Surrogate-model predictions for possibly hypothetical materials (not calculations)

We ran ML-r2SCAN with HSE06 band edges on H(i) in scheelite-type KIO4 (remark: further charges may be stable) and found that its (0/+) level relative to the valence band maximum is 2.92 eV.

When Va(Sr) in ordered Ba0.5Sr0.5O [Pnma, orthorhombic] is calculated with ML-r2SCAN with HSE06 band edges (remark: further charges may be stable), the (0/+) level relative to the valence band maximum is 0.38 eV.

We ran ML-r2SCAN+rVV10 with HSE06 band edges on Cd(Se) in Cd3BeSe4 [I-42m, tetragonal] (remark: further charges may be stable) and found that its (0/+) level relative to the valence band maximum is 1.58 eV.

We ran ML-DD-RSH-CAM on Ho(Ca) in CaZrSc2Ta6O21 [P2_1/c, monoclinic] (remark: further charges may be stable; 4f levels left out) and found that its (0/+) level relative to the valence band maximum is 5.65 eV.

We ran ML-r2SCAN+rVV10 with HSE06 band edges on Sb on Si's site in KBa4ZnSi2Sb13 [C2/c] (remark: further charges may be stable) and found that its (0/+) level relative to the valence band maximum is 0.56 eV.

When Se(P) in SrCa4P8 [C2/m, monoclinic] is calculated with ML-DD-RSH-CAM (remark: further charges may be stable), the (0/+) level relative to the valence band maximum is 1.46 eV.

When N(Se) in Rb3GePSe7 [P-1, triclinic] is calculated with ML-r2SCAN+rVV10 with HSE06 band edges (remark: further charges may be stable), the (0/+) level relative to the valence band maximum is 0.35 eV.

We ran ML-r2SCAN+rVV10 with HSE06 band edges on Zr(Mg) in ordered Mg0.25Hg0.75Te [P-43m, cubic] (remark: further charges may be stable) and found that its (0/+) level relative to the valence band maximum is 0.76 eV.

We ran ML-HSE06 on Pm(Zn) in ordered ZnTe0.25Se0.75 [Pmm2, orthorhombic] (remark: further charges may be stable; 4f levels left out) and found that its (0/+) level relative to the valence band maximum is 1.97 eV.

When Ga(N) in Sn3N4 [Fd-3m, cubic] is calculated with ML-HSE06 (remark: further charges may be stable), the (0/+) level relative to the valence band maximum is 1.62 eV.

When F(i) in AsH4KF2 [Pnma, orthorhombic] is calculated with ML-r2SCAN with HSE06 band edges (remark: further charges may be stable), the (0/+) level relative to the valence band maximum is 1.90 eV.

We ran ML-r2SCAN+rVV10 with HSE06 band edges on F(O) in PrOBr [P4/nmm, tetragonal] (remark: further charges may be stable; 4f levels left out) and found that its (0/+) level relative to the valence band maximum is 5.31 eV.

We ran ML-HSE06 on Al(Sn) in Ca2PtSnO6 [P2_1/c, monoclinic] (remark: further charges may be stable) and found that its (0/+) level relative to the valence band maximum is 0.28 eV.

When La(Ca) in SrCaSn [Pnma, orthorhombic] is calculated with ML-r2SCAN with HSE06 band edges (remark: further charges may be stable), the (0/+) level relative to the valence band maximum is 0.64 eV.

We ran ML-HSE06 on Cl on S's site in BaPd2S4 [P21/m] (remark: further charges may be stable) and found that its (0/+) level relative to the valence band maximum is 0.61 eV.

We ran ML-HSE06 on H(i) in CaTi2O5 [Pbam, orthorhombic] (remark: further charges may be stable) and found that its (0/+) level relative to the valence band maximum is 3.75 eV.